Estimated by a model fitted to DFT

Crystal  Theory  Remark  Interfacial work of separation [J/m^2]
NiSi2(110) [Fm-3m]/Nb3Te4(10-10) [P63/m] junction  ML-r2SCAN+rVV10  -  1.6
CuRhO2(10-14) [R-3m]/InSb(110) [F-43m] junction  ML-r2SCAN+rVV10  -  1.7
Be(0001)/BiOCl(001) (matlockite structure) interface  ML-r2SCAN+rVV10  this method failed a lab check: a work of adhesion's change between two substrates  0.2
LiF(100) [Fm-3m]/MgGeAs2(110) [I-42d] junction  ML-r2SCAN+rVV10  -  0.3
Fd-3m TiW(110) [bcc (110)] on Pm-3m SrMnO3(110)  ML-r2SCAN+rVV10  this method failed a lab check: work of separation  3.8
Pnma CaZrO3(100) on Fm-3m K2Te(110)  ML-r2SCAN+rVV10  -  0.8
ScF3(100) [Pm-3m]/ZnIn2Se4(100) [I-4] junction  ML-r2SCAN+rVV10  -  0.5
TaSi2(10-11) [P6422]/PdHg(101) [P4/mmm] junction  ML-r2SCAN+rVV10  -  2.6
SrZn2As2(10-11) [P-3m1]/GeTe(11-20) [R3m] junction  ML-r2SCAN+rVV10  -  0.5
W(110) [Im-3m]/LaCuOSe(101) [P4/nmm] junction  ML-r2SCAN+rVV10  this method failed a lab check: work of separation  2
WC(11-20) [P-6m2]/BaTiO3(11-20) [R3m] junction  ML-r2SCAN+rVV10  this method failed a lab check: work of separation  1.6
In6S7(100) [P21/m]/AlGaAs2(100) [P-4m2] [zincblende (110)] junction  ML-r2SCAN+rVV10  -  1.1
Pnnm NiSb2(010) on I-42d CuGaS2(101)  ML-r2SCAN+rVV10  this method failed a lab check: work of separation  0.7
ZrO2(110) [Fm-3m]/HfO2(010) [Pbca] junction  ML-r2SCAN+rVV10  -  2.1
Ta(110)/Sr-terminated SrMoO3(001) (cubic perovskite structure) interface  ML-r2SCAN+rVV10  this method has passed no lab check, and failed one on pairs that react  1.7
P-6m2 LiPd(10-10) on Pnma PtSi(101)  ML-r2SCAN+rVV10  -  3.4
HfB12(111) [Fm-3m]/Mg(10-10) [P63/mmc] junction  ML-r2SCAN+rVV10  -  3.9
P-3m1 CaMg2Bi2(0001) on R-3m Bi2Te2S(0001)  ML-r2SCAN+rVV10  -  0.4
BaPd(010) [Cmcm]/Fe4N(110) [Pm-3m] junction  ML-r2SCAN+rVV10  -  1.7
Mo2GaC(10-10) [P63/mmc]/TiO2(110) [P42/mnm] junction  ML-r2SCAN+rVV10  this method failed a lab check: work of separation  1.2
Fm-3m PbF2(111) on P21/c XeF3(10-1)  ML-r2SCAN+rVV10  -  0.3
Cmcm ScGe(001) on P6/mmm NdGa2(0001)  ML-r2SCAN+rVV10  -  2.1
Ba(110)/Ta2B(101) (CuAl2 structure) interface  ML-r2SCAN+rVV10  this method has passed no lab check, and failed one on pairs that react  1.9
TaP(103) [I41md]/ZnF2(110) [P42/mnm] junction  ML-r2SCAN+rVV10  this method failed a lab check: work of separation  0.6